Surrogate-model predictions

| crystal | symmetry | system | method | remark | result |
|---|---|---|---|---|---|
| θ-Al$_2$O$_3$ | C2/m | Se interstitial migration, +2 charge state | ML-predicted r2SCAN | - | migration barrier 0.58 eV |
| cubic Y$_2$O$_3$ | Ia$\bar{3}$ | Mg atom occupying an Y lattice site neighboring a Hf atom occupying an Y lattice site | ML-HSE06 | shallow levels aren't counted | (0/1-) level's depth below the conduction band minimum 0.26 eV |
| m-HfO$_2$ | - | K interstitial neighboring a B atom occupying a Hf lattice site | ML-predicted HSE06 | - | association energy (isolated defects minus complex) for neutral defects 5.97 eV |
| wurtzite GaN | - | Mn interstitial neighboring a vacant N site | ML-estimated HSE06 | shallow levels aren't counted | (1+/0) level relative to the valence band maximum 2.48 eV |
| 2H-MoS$_2$ | P6$_3$/mmc | Y atom occupying a Mo lattice site neighboring an Al atom occupying a Mo lattice site | ML-predicted HSE06 | shallow levels aren't counted | (2-/3-) level relative to the valence band maximum 0.94 eV |
| zinc-blende GaAs | F$\bar{4}$3m | Li interstitial neighboring a Si atom occupying an As lattice site | ML-estimated HSE06 | - | association energy (isolated defects minus complex) for $\mathrm{Si_{As}}$′ + $\mathrm{Li_{i}}^{•}$ -> ($\mathrm{Si_{As}}$–$\mathrm{Li_{i}}$)$^{×}$ 0.37 eV |
| monoclinic HfZrO$_4$ | Pc | P atom occupying a Zr lattice site neighboring an As atom occupying an O lattice site, ordered mixed crystal | surrogate HSE06 | - | association energy (isolated defects minus complex) for n-type limit, E$_F$ = E$_c$ 0.69 eV |
| CaF2 | Fm-3m | interstitial H next to interstitial O | ML-estimated HSE06 | shallow levels aren't counted | (1-/3-) level's depth below the conduction band minimum 1.81 eV |
| diamond (C) | - | Cl interstitial neighboring a Mg substitutional | surrogate HSE06 | - | association energy (isolated defects minus complex) for $\mathrm{Mg_{C}}^{×}$ + $\mathrm{Cl_{i}}^{•}$ -> ($\mathrm{Mg_{C}}$–$\mathrm{Cl_{i}}$)$^{•}$ 4 eV |
| zinc-blende GaP | F-43m | Be on Ga's site next to Ca on Ga's site | estimated HSE06 | shallow levels aren't counted | (1-/2-) level relative to the valence band maximum 0.37 eV |
| wurtzite ZnO | P6$_3$mc | K interstitial neighboring an Al atom occupying a Zn lattice site | estimated HSE06 | - | association energy (isolated defects minus complex) for neutral defects -0.52 eV |
| InGaZnO4 | P2/m | Al on In's site next to a vacancy of In, an ordered alloy | surrogate HSE06 | - | association energy (isolated defects minus complex) for neutral defects 0.36 eV |
| α-quartz SiO$_2$ | P3$_2$21 | N interstitial neighboring a Hf atom occupying a Si lattice site | ML-predicted HSE06 | - | association energy (isolated defects minus complex) for p-type limit, E$_F$ = E$_v$ 0.53 eV |
| tetragonal ZrO$_2$ | P4$_2$/nmc | Ni interstitial migration, neutral | ML-estimated r2SCAN | - | migration barrier 1.31 eV |
| ZrN | Fm-3m | As migration by the vacancy mechanism, rock-salt, on Zr's site, paired with a vacancy of Zr | estimated r2SCAN | - | migration barrier 3.12 eV |
| rhombohedral LaAlO$_3$ | R$\bar{3}$c | Na interstitial neighboring a Hf atom occupying an Al lattice site | ML-HSE06 | - | association energy (isolated defects minus complex) for n-type limit, E$_F$ = E$_c$ -0.05 eV |
| 4H-SiC | P63mc | N on C's site next to Sb on C's site | estimated HSE06 | - | association energy (isolated defects minus complex) for $\mathrm{N_{C}}^{•}$ + $\mathrm{Sb_{C}}^{•}$ + e⁻ -> ($\mathrm{N_{C}}$–$\mathrm{Sb_{C}}$)$^{•}$ 0.18 eV |
| wurtzite AlN | P63mc | Na on Al's site next to Na on Al's site | surrogate HSE06 | - | association energy (isolated defects minus complex) for $\mathrm{Na_{Al}}$′′ + $\mathrm{Na_{Al}}$′ -> ($\mathrm{Na_{Al}}$–$\mathrm{Na_{Al}}$)′′′ -0.48 eV |
| orthorhombic Si$_2$N$_2$O | Cmc2$_1$ | Sn interstitial migration, +4 charge state | surrogate r2SCAN | - | migration barrier 1.35 eV |
| cuprite Cu$_2$O | Pn$\bar{3}$m | F interstitial migration, +1 charge state | estimated HSE06 | - | migration barrier 1.59 eV |
| diamond cubic Si | Fd-3m | Mo on Si's site next to Ti on Si's site | ML-HSE06 | shallow levels aren't counted | (2+/1+) level relative to the valence band maximum 0.53 eV |
| bixbyite In$_2$O$_3$ | Ia$\bar{3}$ | Li interstitial neighboring a H interstitial | estimated HSE06 | - | association energy (isolated defects minus complex) for $\mathrm{H_{i}}^{•}$ + $\mathrm{Li_{i}}^{•}$ -> ($\mathrm{H_{i}}$–$\mathrm{Li_{i}}$)$^{••}$ -0.22 eV |
| bixbyite Sc$_2$O$_3$ | Ia$\bar{3}$ | Co interstitial migration, neutral | estimated HSE06 | - | migration barrier 0.84 eV |
| zinc-blende SiGe | - | vacant Ge site neighboring a vanadium atom occupying a Ge lattice site, ordered mixed crystal | estimated HSE06 | shallow levels aren't counted | (0/1-) level relative to the valence band maximum 0.42 eV |